These calculated values have been blurred a little, so none is exact.

Based on approximate r²SCAN, the charge-state transition level (0/-) referenced to the VBM for the C_N-N_O complex in Si2N2O (No. 36) is estimated at about 1.27 eV.
In the case of As on N's site next to Li on Ga's site in wurtzite GaN (P63mc) (remark: As_N–Li_Ga can rearrange into a lower defect), the charge-state transition level (+/0) referenced to the VBM from approximate HSE is 1.00 eV.
In approximate HSE, the charge-state transition level (2+/+) referenced to the VBM associated with the F_O-Nb_Ti complex in rutile TiO2 (No. 136) (remark: sensitive to the host's soft mode) is about 2.8 eV.
Question: For the P_C-V_Si complex in 4H-SiC (No. 186) (remark: P_C–v_Si can rearrange into a lower defect), what is the charge-state transition level (2-/3-) referenced to the VBM in approximate HSE? Answer: about 2.60 eV.
When the B_Si-P_Si complex in β-Si3N4 is treated with approximate r²SCAN, the charge-state transition level (+/0) referenced to the VBM is about -0.7 eV.
According to approximate HSE, the charge-state transition level (2+/0) referenced to the VBM for P on C's site next to interstitial F in 4H-SiC (P63mc) (remark: P_C–F_i(+2) is lower with its parts further apart) equals about -0.23 eV.
Method: approximate HSE; property: charge-state transition level (0/-) referenced to the VBM; structure: the Mg_B-Mg_B complex in c-BN; value: about 0.68 eV.
The approximate HSE data give the charge-state transition level (2+/+) referenced to the VBM for the F_O-Li_Ga complex in monoclinic Ga2O3 as about 0.44 eV.
In approximate PBE0, the charge-state transition level (3+/2+) referenced to the VBM associated with the N_O-Si_Al complex in sapphire (Al2O3) is about 1.43 eV.
Note that the approximate PBE0 charge-state transition level (+/-) referenced to the VBM for the Ga_Al-Ge_Al complex in α-Al2O3 is about 5.52 eV.
For the point defect C_La in hexagonal La2O3 (remark: C_La can rearrange into a lower defect; the host may rearrange around C_La(+3)), the approximate PBE0 charge-state transition level (4+/3+) referenced to the VBM is 0.90 eV.
The short answer is that the approximate r²SCAN charge-state transition level (0/-) referenced to the VBM for the Ti_Al-H_i complex in α-Al2O3 is about 5.1 eV.
In the approximate PBE0 description of the Al_Hf-Ba_Hf complex in monoclinic HfO2 (remark: the host may rearrange around Al_Hf–Ba_Hf(-1)), the charge-state transition level (-/3-) referenced to the VBM is about 2.38 eV.
Note that the approximate HSE charge-state transition level (2-/3-) referenced to the VBM for the point defect V_O in HfSiO4 (No. 141) (remark: some electrons of v_O(-3) may be the host's own) is 6.38 eV.
At the approximate r²SCAN level, the charge-state transition level (+/0) referenced to the VBM for the Be_Si-Ga_Si complex in 4H-SiC (remark: Be_Si–Ga_Si(+1) may not be converged; at or just beyond a band edge in HSE06) is about 0.1 eV.
We consider the Zr_Sc-V_O complex in cubic Sc2O3, for which the approximate r²SCAN charge-state transition level (3+/2+) referenced to the VBM is about 1.6 eV.
For a system consisting of the F_O-V_Al complex in sapphire (Al2O3), the approximate HSE charge-state transition level (0/-) referenced to the VBM is about 1.5 eV.
